Cu2ZnSiTe3S in Cm, (100) surface by ML-r2SCAN → γ_surf 0.38 J m⁻²
MgCd2PI3 in Pm by ML-r²SCAN+rVV10 → effective mass (holes) 0.76 m_e
Be7Si2O11(011) in P2_1 by ML-r2SCAN → ionization potential 7.49 eV
Sr3La6Si2GeN12 in P4/nmm by ML-HSE06 → predicted band gap 1.80 eV